Properties predicted by machine learning for known or invented materials (not simulated directly)

MoAlCa2O6 (#14) by ML-r2SCAN+U and HSE06 → high-frequency relative permittivity 4.58
Fe3B2O6 (#58) by ML-r2SCAN → modulus of elasticity in shear 50 GPa